Machine-learning estimates (not calculations):

| Crystal | Symmetry | Case | Functional | Swap energy ΔE_swap for two nearby atoms [eV] |
|---|---|---|---|---|
| Cr7Ti | Im-3m | Ti and Cr on each other's sites, charge: 0 | ML-r2SCAN | 0.1 |
| GeNbOBr5 | #8 | interchange of one Br atom and one Nb atom, charge: 0 | ML-r2SCAN | 5.0 |
| CaFe2Si2 | I4/mmm | Si and Fe on each other's sites, charge: 0 | ML-r2SCAN | 2.2 |
| Zr5AlZn7Fe5 | P4/mmm | Zn and Zr on each other's sites, charge: 0 | ML-r2SCAN | 0.9 |
| Ag7Nb3H3 | #148 | interchange of one Nb atom and one Ag atom, charge: 0 | ML-r2SCAN | 2.3 |
| RuNb3 | #223 | interchange of one Nb atom and one Ru atom, charge: 0 | ML-r2SCAN | 0.8 |
| Co3TeAs3P | R-3 | P and Te on each other's sites, charge: 0 | ML-r2SCAN+rVV10 | 0.4 |
| Ga6MgBa2O12 | #148 | interchange of one Ba atom and one Mg atom, charge: 0 | ML-r2SCAN | 4.2 |
| Ga2CdBe4K2Te8 | #155 | interchange of one Ga atom and one K atom, charge: 0 | ML-r2SCAN+rVV10 | 2.3 |
| ZrHfSi2 | #31 | interchange of one Zr atom and one Hf atom, charge: 0 | ML-r2SCAN | 0.2 |
| Zn2Sr2Ge2Te3P8 | #99 | interchange of one Zn atom and one Sr atom, charge: 0 | ML-r2SCAN | 2.2 |
| VCa2N3 | #64 | interchange of one Ca atom and one V atom, charge: 0 | ML-r2SCAN | 5.2 |
| AlAg3 | #129 | interchange of one Ag atom and one Al atom, charge: 0 | ML-r2SCAN | 0.2 |
| Ni2Co7Y3 | #166 | interchange of one Y atom and one Ni atom, charge: 0 | ML-r2SCAN | 2.0 |
| Ba3As2S7 | #15 | interchange of one S atom and one Ba atom, charge: 0 | ML-r2SCAN+rVV10 | 3.7 |
| Ta7Ti5C8 | #160 | interchange of one Ti atom and one C atom, charge: 0 | ML-r2SCAN | 7.8 |
| TiPd3Au12 | P4/mmm | Pd and Au on each other's sites, charge: 0 | ML-r2SCAN | 0.0 |
| H12Ir4C4N6O3 | #107 | interchange of one N atom and one H atom, charge: 0 | ML-r2SCAN | 0.3 |
| C14H13N5OZn | #2 | interchange of one N atom and one O atom, charge: 0 | ML-r2SCAN+rVV10 | 2.2 |
| Al3La5 | #193 | interchange of one Al atom and one La atom, charge: 0 | ML-r2SCAN | 1.1 |
| CsTa6S8 | P-6 | Ta and Cs on each other's sites, charge: 0 | ML-r2SCAN | 6.0 |
| Si8Ir3Au | #38 | interchange of one Ir atom and one Si atom, charge: 0 | ML-r2SCAN | 2.1 |
| V2GeN | #194 | interchange of one Ge atom and one V atom, charge: 0 | ML-r2SCAN | 3.8 |
| K3Ni2SbO6 | C2/m | Sb and K on each other's sites, charge: 0 | ML-r2SCAN | 4.5 |
| Cu2Au | #225 | interchange of one Cu atom and one Au atom, charge: 0 | ML-r2SCAN | 0.2 |
| M-fergusonite praseodymium niobate | - | interchange of one Nb atom and one Pr atom, charge: 0 | ML-r2SCAN | 3.5 |
| Sc3GaN | Pm-3m | Sc and Ga on each other's sites, charge: 0 | ML-r2SCAN | 5.5 |
| Pd4TcNb | #83 | interchange of one Pd atom and one Tc atom, charge: 0 | ML-r2SCAN | 0.2 |
| Mo4NbSe8 | #216 | interchange of one Nb atom and one Mo atom, charge: 0 | ML-r2SCAN | 0.8 |
| BiCoSc | #216 | interchange of one Bi atom and one Co atom, charge: 0 | ML-r2SCAN | 2.5 |
| MgAg2SiS4 | #82 | interchange of one Ag atom and one Mg atom, charge: 0 | ML-r2SCAN | 0.4 |
| CaGa2Si2 | P-3m1 | Ga and Ca on each other's sites, charge: 0 | ML-r2SCAN | 2.4 |